Estimates, from a fitted model

Properties of As1 Co1 Dy1 O1
ML-estimated volume per atom: 15.74 Å³
Properties of Cs2 Ni9 S11
ML-estimated volume per atom: 20.2 Å³
Properties of Cu6 Li13 Sb21
ML-estimated volume per atom: 21.5 Å³
Properties of Tl0.2H4C4.8Se3O2 (P21/c, no. 14)
ML-estimated volume per atom: 14.41 Å³